Properties predicted by machine learning for known or invented materials (not calculations):

crystal, symmetry, case, functional, remark, result
monoclinic NbOBr₂ (niobium oxide dibromide), C2, bromine on the niobium site, ML-r²SCAN with HSE06 band edges, further charges may be stable, trap level Et − Ev (0/-1) 1.12 eV
tetragonal Sc₂KO (scandium potassium oxide), P4/nmm, -, ML-r²SCAN, -, bulk elastic modulus 24.4 GPa
tetragonal Ba₃Sr₂Ti₅Ga₂Cu₂Pd₄, P4̄m2, -, ML-r²SCAN, -, Drude plasma energy ħΩ_p 1.97 eV
monoclinic AgZnBeAlS₄, P2₁/m, -, ML-r²SCAN+rVV10, -, shear elastic modulus 29.4 GPa
orthorhombic Th₂Pd₂Mg intermetallic, Cmmm, (010) surface, ML-RPBE, -, energy of oxygen adsorption with the revised Perdew–Burke–Ernzerhof (RPBE) functional -2.56 eV
titanium aluminide (101) on zircon-structured zirconium silicate (100), -, -, ML-r²SCAN+rVV10, this method failed a lab check, ideal work of separation (W_sep) 1.26 J/m2
germanium(001)–Y₂Au interface, -, -, ML-r²SCAN with HSE06 band edges, this method failed a lab check, electron injection barrier 0.19 eV
orthorhombic TiO(SO₄) (titanyl sulfate), P2₁2₁2₁, -, ML-HSE, -, electronic dielectric constant 3.48